Rough figures, taken from calculations and perturbed at random.

The approximate DFT (r2SCAN) prediction for the segregation energy at the most favorable site of In in W at 750 K is about -1.74 eV.
In approximate DFT (r2SCAN), the segregation energy at the most favorable site associated with Ta in Ru at 850 K is about -0.24 eV.
Method: approximate DFT (r2SCAN); property: segregation energy at the most favorable site; structure: Au alloyed with P (T = 450 K); value: -1.0 eV.
Next is W alloyed with Os (T = 750 K), where approximate DFT (r2SCAN) puts the segregation energy at the most favorable site at -1.93 eV.
With the approximate DFT (r2SCAN) functional, the segregation energy at the most favorable site for Al alloyed with Co (T = 850 K) works out to about -1.20 eV.
Here the segregation energy at the most favorable site for Ir alloyed with Te (T = 450 K) is given by approximate DFT (r2SCAN) as -1.64 eV.
The segregation energy at the most favorable site that approximate DFT (r2SCAN) assigns to Ti in an hcp Co matrix (T = 600 K) is about -0.2 eV.
When Ta alloyed with Cu (T = 800 K) is treated with approximate DFT (r2SCAN), the segregation energy at the most favorable site is -1.4 eV.
At the approximate DFT (r2SCAN) level, the segregation energy at the most favorable site for Ta alloyed with Ca (T = 900 K) is about -1.3 eV.
Going by approximate DFT (r2SCAN), the segregation energy at the most favorable site for Ag alloyed with Ga (T = 900 K) should be about -0.3 eV.
We report the approximate DFT (r2SCAN) segregation energy at the most favorable site for Au alloyed with Na (T = 400 K) as 0.0 eV.
The predicted segregation energy at the most favorable site for W alloyed with Y (T = 800 K), using approximate DFT (r2SCAN), is -2.04 eV.
System: W alloyed with Cu (T = 450 K); functional: approximate DFT (r2SCAN); segregation energy at the most favorable site: -1.80 eV.
In approximate DFT (r2SCAN), the segregation energy at the most favorable site associated with Ag alloyed with B (T = 900 K) is about -0.8 eV.
Estimated segregation energy at the most favorable site for Mo alloyed with Sn (T = 900 K) (approximate DFT (r2SCAN)): -1.54 eV.
This section concerns Ta alloyed with Bi (T = 700 K), whose segregation energy at the most favorable site in approximate DFT (r2SCAN) is about -0.72 eV.
Going by approximate DFT (r2SCAN), the segregation energy at the most favorable site for Co alloyed with P (T = 400 K) should be about -1.2 eV.
